ML estimates for real and hypothetical materials (not simulated directly).

ML-r2SCAN meta-GGA gives Sr$_{4}$ON$_{2}$ [P$\bar{1}$, No. 2] (at 300 K) a lattice contribution to thermal conductivity in the isotopically pure limit of 2.26 W m⁻¹ K⁻¹.
ML-r2SCAN+U predicts that MgMnO3 [Cmcm] (at 300 K) has a lattice contribution to thermal conductivity in the isotopically pure limit of 10.9 W m⁻¹ K⁻¹.
ML-r2SCAN+rVV10 gives BaAcCoNiC4 [P41] an isotopically pure average lattice thermal conductivity at 300 K (r2SCAN, BTE) of 3.12 W m⁻¹ K⁻¹.
ML-r2SCAN meta-GGA predicts that Zn$_{2}$Pt$_{3}$O$_{8}$ [P6$_{3}$mc, No. 186] (at 300 K) has a lattice contribution to thermal conductivity in the isotopically pure limit of 15.8 W m⁻¹ K⁻¹.